- C<sub>10</sub>H<sub>8</sub>CuN<sub>10</sub> (P2<sub>1</sub>/c, monoclinic): ML-r2SCAN+rVV10 average electron effective mass 22.3 mₑ
- amorphous Si-Al-O-N (cation ratio Si:Al = 65:35, N/(N+O) = 0.35): ML-r2SCAN+rVV10 (remark: a learned potential made the glass) Young modulus 149 GPa
- Ba<sub>2</sub>BiCuO<sub>6</sub> (P321, trigonal): ML-r2SCAN heat of formation -1.77 eV atom⁻¹
- In0.5Ga0.5As/In0.625Ga0.375As0.5P0.5 on InP(001): ML-HSE06+SOC (remark: this method failed a lab check) valence band offset E<sub>v</sub>(In<sub>0.5</sub>Ga<sub>0.5</sub>As) − E<sub>v</sub>(In<sub>0.625</sub>Ga<sub>0.375</sub>As<sub>0.5</sub>P<sub>0.5</sub>) 0.16 eV
- MoGe (P2<sub>1</sub>3, cubic): ML-PBEsol+SOC room-temperature resistivity 51 μΩ·cm
- Sm<sub>3</sub>RhInS<sub>7</sub> (P-4, tetragonal): ML-HSE06 (remark: 4f levels left out) predicted energy gap 1.46 eV
- Cs<sub>2</sub>La<sub>2</sub>SnSe<sub>6</sub> (C2/m, monoclinic): ML-r2SCAN+rVV10 hole effective mass m<sub>p</sub>* 1.55 mₑ
- Sr4Zn7SeO14 (Fdd2): ML-r2SCAN average electron effective mass 0.40 mₑ
- CoTi<sub>3</sub>(WO<sub>4</sub>)<sub>4</sub> (P1, triclinic): ML-HSE06 predicted energy gap 0.84 eV
- amorphous MgAlO<sub>x</sub> (Mg:Al = 71:29): ML-r2SCAN+rVV10 (remark: a learned potential made the glass) mass density ρ<sub>m</sub> 2.98 g/cc
- amorphous Ba–Sb–Se (5 at.% Ba, 9 at.% Sb and 86 at.% Se): ML-r2SCAN+rVV10 (remark: a learned potential made the glass) Young modulus 14.4 GPa
- amorphous Y0.6Ti0.4O1.7 on SiGe: ML-r2SCAN with hybrid band edges (remark: a learned potential made the glass; this method failed a lab check) conduction-band offset ΔE<sub>c</sub> (Y<sub>0.6</sub>Ti<sub>0.4</sub>O<sub>1.7</sub> relative to SiGe) 1.44 eV